Output of a DFT surrogate for possibly hypothetical materials:

PtIr2Te6 (C2/m) / ML-r²SCAN+rVV10 / transverse sound speed 2.08 km/s
CaHf2Mg3Ti2As8 (Pm) / ML-r2SCAN / transverse sound speed 2.86 km/s
LiBiO3 (R-3) / ML-r2SCAN / transverse sound speed 2.13 km/s
WZn12 (Im-3) / ML-r2SCAN / transverse sound speed 2.50 km/s
Ir3S8 (R-3) / ML-r2SCAN / transverse sound speed 3.36 km/s
Ba4InGe3 (Pmm2) / ML-r2SCAN / transverse sound speed 1.91 km/s
W2Pd3Fe4 (C2/m) / ML-r2SCAN / transverse sound speed 2.48 km/s
Ca5O2Cd (I4/mcm) / ML-r2SCAN / transverse sound speed 2.96 km/s
C4H6SrN6Na2O4 (P2/c) / ML-r²SCAN+rVV10 / transverse sound speed 2.64 km/s
BaTiSi3O9 (P-6c2) / ML-r2SCAN / transverse sound speed 4.10 km/s
RhZn5 (Cmmm) / ML-r2SCAN / transverse sound speed 2.27 km/s
Sr2InOsO6 (P21/c) / ML-r2SCAN / transverse sound speed 3.09 km/s
Ti4SnC2In (P-6m2) / ML-r2SCAN / transverse sound speed 4.05 km/s
MnNiP2 (Pmc2_1) / ML-r2SCAN / transverse sound speed 3.99 km/s
Ac3LaP4O16 (P21/m) / ML-r2SCAN / transverse sound speed 2.62 km/s
ScPtAgSi2 (I4mm) / ML-r2SCAN / transverse sound speed 2.20 km/s
CuHg2NSe4 (I-4) / ML-r2SCAN / transverse sound speed 1.38 km/s
PtSi2P3 (Imm2) / ML-r2SCAN / transverse sound speed 3.37 km/s
Sn2TiAg (P4/mmm) / ML-r2SCAN / transverse sound speed 1.91 km/s
CsRbWS4 (P2_1/m) / ML-r²SCAN+rVV10 / transverse sound speed 1.45 km/s
RbAgO2 (Cmcm) / ML-r2SCAN / transverse sound speed 1.78 km/s
SrAl2S2Se2 (Cccm) / ML-r²SCAN+rVV10 / transverse sound speed 2.63 km/s
GdReO4 (Cmcm) / ML-r2SCAN / transverse sound speed 2.85 km/s
Sr2Co5In (I4/mmm) / ML-r2SCAN / transverse sound speed 2.16 km/s
Cs2In2As4O3 (Pa-3) / ML-r²SCAN+rVV10 / transverse sound speed 1.70 km/s
Ca6Cu2Zn (Immm) / ML-r2SCAN / transverse sound speed 2.18 km/s
Zr3Mn3Co4N7 (C2) / ML-r2SCAN / transverse sound speed 3.75 km/s
Ca3Au4Al4 (Cmc2_1) / ML-r2SCAN / transverse sound speed 2.00 km/s
Be4GaGe3 (R3) / ML-r2SCAN / transverse sound speed 2.73 km/s
Sr2ZnSnN (P2_1/m) / ML-r²SCAN+rVV10 / transverse sound speed 2.29 km/s
ScSnPdTi (Cm) / ML-r2SCAN / transverse sound speed 2.54 km/s
Nb6Ru7Ga16 (Fm-3m) / ML-r2SCAN / transverse sound speed 2.79 km/s